Please note that all values here are machine-learned estimates of the indicated method's results, not actual calculations or measurements. Some random noise has been added.

For the relaxed interfacial work of separation of an overlayer of Ag (001) on rock salt-type TaN (110) with B at 0.90 monolayer coverage at the buried interface (remark: this method has passed no lab check, and failed one on pairs that react), surrogate r2SCAN+rVV10 yields about 2.20 J/m^2.
The relaxed adhesion energy (work per area to split the interface, minimized over which surface keeps the impurity) for the Al (111)/B-terminated TaB$_2$ (0001) interface with a sheet density of 1.7e14 C atoms per cm² (remark: not checked against measurements), according to surrogate r²SCAN, is about 1.8 J/m^2.
The surrogate r²SCAN work of separation for In (101) deposited over 13.6 atoms/nm² of F on ZrC (001) (remark: not checked against measurements) is about 0.9 J/m^2.
Going by surrogate HSE06, the binding energy (positive if they attract) (between neutral defects) for a tungsten substitutional on silicon complexed with a vanadium substitutional on germanium in zinc-blende SiGe (F4̄3m, ordered mixed crystal) should be about 2.4 eV.
